Machine-learning estimates, not calculations

estimated r²SCAN+rVV10 run on PtIn2 (110) grown on Ag3Sn (001) finished: work of interfacial separation = 1.59 J m⁻²
estimated r²SCAN+rVV10 run on FeNi (101) grown on TaSi2 (10-10) finished: work of interfacial separation = 3.96 J m⁻²
estimated r²SCAN+rVV10 run on Ccce AuSn4(010) on Fm-3m Co2FeAl(100) finished: work of interfacial separation = 3.4 J m⁻²
estimated r²SCAN+rVV10 run on PtTe2 (0001) grown on NbSe3 (10-1) finished: work of interfacial separation = 0.29 J m⁻²
estimated r²SCAN+rVV10 run on Re (10-10) grown on Hf2Si (001) finished: work of interfacial separation = 5.11 J m⁻²
estimated r²SCAN+rVV10 run on Ti9Se2 (100) grown on RbTmO2 (10-14) (remark: this method failed a lab check: work of separation) finished: work of interfacial separation = 2 J m⁻²
estimated r²SCAN+rVV10 run on V8N (100) grown on AuZn (100) finished: work of interfacial separation = 3.65 J m⁻²
estimated r²SCAN+rVV10 run on Li (110)–MgF2 (101) interface (remark: this method failed a lab check: a work of adhesion's change between two substrates) finished: work of separation (WoS) = 0.74 J m⁻²
estimated r²SCAN+rVV10 run on PtGe (001) grown on Y4C5 (100) finished: work of interfacial separation = 2.29 J m⁻²
estimated r²SCAN+rVV10 run on Sb2Te3 (0001) grown on InAs (111)A finished: work of interfacial separation = 0.37 J m⁻²
estimated r²SCAN+rVV10 run on CoAl(110) on Ti2N(110) (anti-rutile structure) (remark: this method has passed no lab check, and failed one on pairs that react) finished: work of separation (WoS) = 3.2 J m⁻²
estimated r²SCAN+rVV10 run on PtGe (001) grown on Ta2C (10-10) finished: work of interfacial separation = 4.18 J m⁻²
estimated r²SCAN+rVV10 run on Cmcm Pd3S(001) on Fm-3m NaF(100) (remark: this method failed a lab check: work of separation) finished: work of interfacial separation = 0.46 J m⁻²
estimated r²SCAN+rVV10 run on ThGe (100) grown on DyNiSb (110) (remark: this method failed a lab check: work of separation) finished: work of interfacial separation = 1.85 J m⁻²
estimated r²SCAN+rVV10 run on CoAl (110) grown on WC (11-20) finished: work of interfacial separation = 4.15 J m⁻²
estimated r²SCAN+rVV10 run on CoSi (111) grown on CoPt (101) finished: work of interfacial separation = 3.44 J m⁻²
estimated r²SCAN+rVV10 run on P63mc ZnO(11-20) on Fdd2 Ag2O3(010) finished: work of interfacial separation = 1.55 J m⁻²
estimated r²SCAN+rVV10 run on Mo3Ge (100) grown on InNbO4 (11-1) (remark: this method failed a lab check: work of separation) finished: work of interfacial separation = 1.95 J m⁻²
estimated r²SCAN+rVV10 run on C2/m NbSb2(001) on P-3m1 Mg3Sb2(10-11) (remark: this method failed a lab check: work of separation) finished: work of interfacial separation = 1.31 J m⁻²
estimated r²SCAN+rVV10 run on Bi2Al4O9 (010) grown on LiBr (100) finished: work of interfacial separation = 0.25 J m⁻²
estimated r²SCAN+rVV10 run on HfRu (111) grown on CaS (100) (remark: this method failed a lab check: work of separation) finished: work of interfacial separation = 1.67 J m⁻²
estimated r²SCAN+rVV10 run on Ru (0001) grown on Tl2O (0001) (remark: this method failed a lab check: work of separation) finished: work of interfacial separation = 1.55 J m⁻²
estimated r²SCAN+rVV10 run on NiAl(110) on ZnWO4(010) (wolframite structure) (remark: this method failed a lab check: a work of adhesion's change between two substrates) finished: work of separation (WoS) = 1.05 J m⁻²
estimated r²SCAN+rVV10 run on C2/c Y2GeO5(10-1) on R-3m BaGeF6(11-20) finished: work of interfacial separation = 0.77 J m⁻²
estimated r²SCAN+rVV10 run on RuAl (100) grown on SrTiN2 (001) (remark: this method failed a lab check: work of separation) finished: work of interfacial separation = 2.11 J m⁻²
estimated r²SCAN+rVV10 run on MgAl2C2 (0001) grown on Sb2Te3 (0001) finished: work of interfacial separation = 0.53 J m⁻²
estimated r²SCAN+rVV10 run on Ir (110) grown on MgGeN2 (010) (remark: this method failed a lab check: work of separation) finished: work of interfacial separation = 2.78 J m⁻²
estimated r²SCAN+rVV10 run on Fd-3m MgCu2(100) on Pcca BiGaO3(100) (remark: this method failed a lab check: work of separation) finished: work of interfacial separation = 1.84 J m⁻²
estimated r²SCAN+rVV10 run on TiSi (110) grown on Tm (0001) finished: work of interfacial separation = 2.98 J m⁻²
estimated r²SCAN+rVV10 run on HgIn (11-20) grown on KSnAs (10-10) (remark: this method failed a lab check: work of separation) finished: work of interfacial separation = 0.8 J m⁻²
estimated r²SCAN+rVV10 run on TiSi2 (021) (Cmcm) grown on trigonal Pr2O3 (0001) (remark: this method failed a lab check: work of separation) finished: work of interfacial separation = 1.22 J m⁻²
estimated r²SCAN+rVV10 run on Pm-3m YbPd(111) on Imm2 Cu2SnTe3(101) finished: work of interfacial separation = 1.95 J m⁻²